Estimated by a model fitted to DFT

Crystal	Method	Remark	Ideal work of separation [J m-2]
cubic Laves phase ZrW₂(110) grown on rhombohedral RbLaS₂(10-14)	ML-r2SCAN+rVV10	this method failed a lab check: work of separation	1.66
hexagonal WSe₂(0001) grown on monoclinic As₂Se₃(010)	ML-r2SCAN+rVV10	-	0.27
I41/amd YSi2(001) on Im-3m Mo(110)	ML-r2SCAN+rVV10	-	4.03
cubic ScB₁₂(111) grown on hexagonal PbI₂(0001) [4H polytype]	ML-r2SCAN+rVV10	this method failed a lab check: work of separation	0.3
orthorhombic FeAl₃Si₂(100) grown on orthorhombic CaTi₂O₄(001)	ML-r2SCAN+rVV10	-	2.22
rhombohedral Ni₃S₂(10-11) grown on hexagonal Mg(10-10)	ML-r2SCAN+rVV10	-	1.42
tetragonal V₈N(100) grown on cubic ZnGa₂O₄(110)	ML-r2SCAN+rVV10	this method failed a lab check: work of separation	3.43
orthorhombic MoO₃(100) grown on trigonal ZrS₂(0001)	ML-r2SCAN+rVV10	-	0.17
face-centered cubic Pt(110) grown on B2 NdCd(110)	ML-r2SCAN+rVV10	-	4.64
cubic LuS(100) grown on rhombohedral NaYS₂(10-14)	ML-r2SCAN+rVV10	this method failed a lab check: work of separation	0.49
tetragonal CuInSe₂(110) grown on cubic Rb₂TeCl₆(110)	ML-r2SCAN+rVV10	-	0.4
bcc Cs(100) grown on cubic ZnTe(100)	ML-r2SCAN+rVV10	this method failed a lab check: work of separation	1.02
cubic ZrRh₃(111) grown on monoclinic NbSb₂(10-1)	ML-r2SCAN+rVV10	-	2.63
trigonal Sm₂O₂S(0001) grown on cubic Ba₂MgWO₆(111)	ML-r2SCAN+rVV10	-	0.96
hexagonal Hf(10-10) grown on anti-ThCr2Si2-type Gd₂BiO₂(101)	ML-r2SCAN+rVV10	-	2.74
Zr(0001)/Ga-ended 211 MAX-type Ti₂GaC(0001) stack	ML-r2SCAN+rVV10	this method has passed no lab check, and failed one on pairs that react	3.68
rhombohedral NaInS₂(10-14) grown on orthorhombic BaB₂Se₆(001)	ML-r2SCAN+rVV10	-	0.29
β-Co(110) grown on monoclinic TiS₃(001)	ML-r2SCAN+rVV10	this method failed a lab check: work of separation	2.28
P63/mmc Nb4AlC3(0001) on Fd-3m HfMo2(111)	ML-r2SCAN+rVV10	-	5.71
R-3m Bi4Se3(0001) on Fd-3m SrPd2(111)	ML-r2SCAN+rVV10	-	1.26
Fm-3m Pt(100) on I-42d CuAlS2(110)	ML-r2SCAN+rVV10	this method failed a lab check: work of separation	2.05
Ru(0001)/calcite-type MgCO₃(10−14) stack	ML-r2SCAN+rVV10	this method failed a lab check: a work of adhesion's change between two substrates	0.7
trigonal MgBr₂(0001) grown on orthorhombic Pb₂OClF(001)	ML-r2SCAN+rVV10	-	0.2
Pm-3m HfRu(110) on Pm-3m CoAl(100)	ML-r2SCAN+rVV10	-	5.19
CsCl-type PrMg(110) grown on tetragonal MoSi₂(001)	ML-r2SCAN+rVV10	-	3.07
face-centered cubic Au(110) grown on rhombohedral BaSnF₆(01-12)	ML-r2SCAN+rVV10	this method failed a lab check: work of separation	0.46
P63/mmc Ti2GaC(10-10) on Cmcm BaPd(010)	ML-r2SCAN+rVV10	-	1.27
cubic Mo₃Ga(111) grown on cubic NdB₆(111)	ML-r2SCAN+rVV10	-	3.05
tetragonal Ti₅Te₄(110) grown on monoclinic Bi₂O₃(010)	ML-r2SCAN+rVV10	this method failed a lab check: work of separation	0.56
orthorhombic TlF₃(010) grown on γ-Li₃PO₄(100)	ML-r2SCAN+rVV10	-	0.82
I4/mmm In(101) on P63/mmc Be(0001)	ML-r2SCAN+rVV10	-	1.37
I-42d CuAlSe2(110) on P21/c Sr2B2O5(001)	ML-r2SCAN+rVV10	-	1.15